Machine-learning estimates for materials that may not exist

| compound | space group | system | theory | γ_surf [J/m2] |
|---|---|---|---|---|
| Li6MoO6 | R-3 | (10-11) surface | ML-DFT-PBEsol | 0.61 |
| tetragonal Ga7Sr2Ge(210) surface | #115 | - | ML-DFT-r2SCAN | 0.70 |
| Ca(H2PO2)2 | C2/c | (100) surface | ML-r2SCAN+rVV10 | 0.19 |
| tetragonal In4Rh5Zr(101) surface | #123 | - | ML-DFT-r2SCAN | 1.53 |
| tetragonal ScTc4N4(310) surface | #87 | - | ML-DFT-r2SCAN | 1.59 |
| tetragonal ScLa4Sb5(110) surface | #139 | - | ML-DFT-r2SCAN | 0.60 |
| triclinic SnKSe3(2-11) surface | #2 | - | ML-DFT-r2SCAN | 0.17 |
| monoclinic Ca2As7Br(010) surface | #11 | - | ML-DFT-r2SCAN | 0.30 |
| rhombohedral La2Cu(0001) surface | #166 | - | ML-DFT-r2SCAN | 0.66 |
| Gd5IrP4 | I4/m | (001) surface | ML-r2SCAN+rVV10 | 1.04 |
| Mn3Cu5N | P-6m2 | (0001) surface | ML-r2SCAN+rVV10 | 1.72 |
| tetragonal Ga4BeNiIr6(001) surface | #99 | - | ML-DFT-r2SCAN | 2.09 |